Estimates, from a fitted model

For each compound: ML-estimated thermal conductivity k [W/(m K)]; ML-estimated Young modulus [GPa]; ML-estimated temperature of fusion [kelvins]; ML-estimated formation energy [eV/atom]; ML-estimated average volume per atom [Å³]
Ba0.46Sr0.54F2 3.5, 73, 1540, -4.20, 17.84
In0.798Y0.042Te 0.53, 38.1, 926, -0.44, 32.1
Er6Ga10O26Tc 3.7, 195, 1865, -2.82, 11.67
Sc0.9Al0.1BO3 13, 217, 1788, -3.33, 10.02
Tl3NbSe4 0.35, 22.1, 911, -0.58, 30.1
Ca4GdLa3O10 1.4, 147, 2192, -3.55, 15.42
Ta0.04Nb3.96N4.6O0.48 14, 396, 2421, -1.28, 10.80
As2O7SrZn 1.8, 91, 1322, -2.00, 13.35